HgAg₂SiTe₄ in I4̄2m, no. 121, (102) slab, from the bulk band edges / ML-HSE / valence band maximum below the vacuum level 5.45 eV